Surrogate-model predictions

ML-estimated r²SCAN+rVV10 predicts that C2/m Ni3Sn4(100) on Fm-3m Ag(110) has a work of separation of 2.26 J/m². ML-estimated r²SCAN+rVV10 gives a Ru (0001) coating on Al-terminated Ti2AlN (0001) (remark: this method has passed no lab check, and failed one on pairs that react) a work of separation of 4.41 J/m². ML-estimated r²SCAN+rVV10 predicts that Fm-3m Ir (111) on I-42m Cu2ZnGeS4 (103) (remark: this method failed a lab check: work of separation) has a work of separation of 2.08 J/m². ML-estimated r²SCAN+rVV10 gives a Cu (001) coating on SnO2-terminated BaSnO3 (001) (remark: this method failed a lab check: a work of adhesion's change between two substrates) a work of separation of 1.66 J/m². ML-estimated r²SCAN+rVV10 gives P6/mmm MgB2 (10-11) on Pnma YF3 (010) (remark: this method failed a lab check: work of separation) a work of separation of 0.77 J/m². ML-estimated r²SCAN+rVV10 predicts that Fm-3m Co (110) on P3221 SiO2 (10-10) (remark: this method failed a lab check: work of separation) has a work of separation of 2.38 J/m². ML-estimated r²SCAN+rVV10 predicts that CuPd(110) on MoO2(100) (tugarinovite structure) (remark: this method has passed no lab check, and failed one on pairs that react) has a work of separation of 1.63 J/m². ML-estimated r²SCAN+rVV10 predicts that Pm-3m VTc(110) on Im-3m Na(100) has a work of separation of 1.31 J/m².